| crystal | theory | remark | work of separation [J/m²] |
|---|---|---|---|
| Ru(0001) on MoSi-ended Mo5Si3(110) (W5Si3 structure) | ML-r2SCAN+rVV10 | this method failed a lab check | 5.03 |
| Li (110)/β-gallia-type Al2O3 (100) | ML-r2SCAN+rVV10 | this method failed a lab check | 0.54 |
| Cu3Au(111) on NiSi(011) (MnP structure) | ML-r2SCAN+rVV10 | this method failed a lab check | 2.81 |
| Au (001)/Mo-terminated Mo3Si (110) | ML-r2SCAN+rVV10 | this method failed a lab check | 3.55 |
| W (110)/HfSi2 (101) | ML-r2SCAN+rVV10 | this method failed a lab check | 4.21 |
| Cu(111) on SrMoO3(110) (cubic perovskite structure) | ML-r2SCAN+rVV10 | this method failed a lab check | 1.50 |
| CoAl (110)/Si-terminated Mo5Si3 (110) | ML-r2SCAN+rVV10 | this method failed a lab check | 3.50 |
| Ni(111) on V-ended SrVO3(001) (cubic perovskite structure) | ML-r2SCAN+rVV10 | this method failed a lab check | 1.91 |